Crystal & Symmetry & Theory & Result \\
\hline
Ba$_{9}$Sb$_{4}$As & Im$\bar{3}$m, No. 229 & ML-r2SCAN+rVV10, from the Fermi surface & mean plasma frequency 1.36 eV \\
Sc$_{2}$RhCu & Fm$\bar{3}$m, No. 225 & ML-DFT (r2SCAN) & Drude plasma frequency 5.61 eV \\
NiRh5S8 & F-43m & ML-DFT (r2SCAN) & Drude plasma frequency 2.16 eV \\
Ba$_{2}$Pt$_{4}$Ga$_{3}$Sb & P$\bar{4}$m2, No. 115 & ML-DFT (r2SCAN) & Drude plasma frequency 3.94 eV \\
Al$_{6}$FeRuAu$_{2}$ & P4/nbm, No. 125 & ML-DFT (r2SCAN) & Drude plasma frequency 3.64 eV \\
SrNiGa & Pnma, No. 62 & ML-DFT (r2SCAN) & Drude plasma frequency 3.25 eV \\
Zr$_{4}$Ga$_{3}$Co$_{5}$Ni$_{2}$ & Immm, No. 71 & ML-DFT (r2SCAN) & Drude plasma frequency 2.39 eV \\
Zr$_{7}$Ta$_{4}$ReN$_{9}$ & Fm$\bar{3}$m, No. 225 & ML-DFT (r2SCAN) & unscreened plasma frequency ω$_{p}$ from the r²SCAN functional 4.79 eV \\
Ca$_{3}$Al$_{4}$In$_{2}$Cu$_{8}$Pd$_{2}$ & Cmcm, No. 63 & ML-DFT (r2SCAN) & Drude plasma frequency 4.32 eV \\
NaCl-type cerium monoxide & - & ML-r2SCAN+U & Drude plasma frequency 5.38 eV \\
Ag$_{5}$SnSe$_{5}$ & C2/m, No. 12 & ML-DFT (r2SCAN) & Drude plasma frequency 3.28 eV \\
HfTi$_{4}$Al$_{2}$Cr$_{10}$Rh$_{17}$ & Immm, No. 71 & ML-DFT (r2SCAN) & Drude plasma frequency 2.22 eV \\
Sc4InSi & I422 & ML-DFT (r2SCAN) & Drude plasma frequency 2.28 eV \\
Pd$_{3}$Ti & P6$_{3}$22, No. 182 & ML-DFT (r2SCAN) & Drude plasma frequency 2.86 eV \\
LaMg2BeSi & P4/nmm & ML-DFT (r2SCAN) & Drude plasma frequency 3.00 eV \\
Mg$_{6}$Ru$_{2}$W & Immm, No. 71 & ML-DFT (r2SCAN) & Drude plasma frequency 3.04 eV \\
HfY$_{5}$ & P6/mmm, No. 191 & ML-DFT (r2SCAN) & Drude plasma frequency 2.33 eV \\
In$_{6}$Ga$_{3}$Cu$_{9}$Se$_{20}$ & I$\bar{4}$, No. 82 & ML-r2SCAN+rVV10 & Drude plasma frequency 1.71 eV \\
Al$_{2}$GaRh$_{12}$ & I4/m, No. 87 & ML-DFT (r2SCAN) & Drude plasma frequency 3.36 eV \\
ZrPd$_{5}$Au$_{2}$ & Fmmm, No. 69 & ML-DFT (r2SCAN) & Drude plasma frequency 3.80 eV \\
La$_{2}$MgGa$_{9}$ & P4/mmm, No. 123 & ML-DFT (r2SCAN) & Drude plasma frequency 5.31 eV \\
Mg$_{2}$Ir$_{2}$Ga & P4/mbm, No. 127 & ML-DFT (r2SCAN) & Drude plasma frequency 4.18 eV \\
Y$_{8}$Ge$_{3}$As$_{3}$S$_{2}$ & I4/mmm, No. 139 & ML-DFT (r2SCAN) & Drude plasma frequency 2.53 eV \\
Mo5Si2 & I41/amd & ML-DFT (r2SCAN) & Drude plasma frequency 3.79 eV \\
Eu$_{2}$VO$_{4}$(SO$_{4}$) & I$\bar{4}$m2, No. 119 & ML-DFT (r2SCAN) & Drude plasma frequency 0.27 eV \\
Ca$_{5}$Ge$_{2}$ & C2/c, No. 15 & ML-DFT (r2SCAN) & Drude plasma frequency 0.99 eV \\
Y$_{4}$Pa$_{3}$Al$_{2}$Ga$_{12}$ & Fm$\bar{3}$m, No. 225 & ML-DFT (r2SCAN) & Drude plasma frequency 2.43 eV \\
Sr$_{2}$Cu$_{2}$Zn & Immm, No. 71 & ML-DFT (r2SCAN) & Drude plasma frequency 4.42 eV \\
Sc$_{2}$ZrCu & P4/mmm, No. 123 & ML-r2SCAN, from the Fermi surface & mean plasma frequency 3.65 eV \\
BaY$_{2}$Si$_{2}$ & I4/mmm, No. 139 & ML-DFT (r2SCAN) & Drude plasma frequency 1.63 eV \\
La$_{4}$Mg$_{2}$ScCu$_{4}$P$_{3}$ & R$\bar{3}$m, No. 166 & ML-DFT (r2SCAN) & Drude plasma frequency 2.68 eV \\
Ba$_{2}$PdGe$_{6}$ & P$\bar{3}$m1, No. 164 & ML-DFT (r2SCAN) & Drude plasma frequency 3.74 eV \\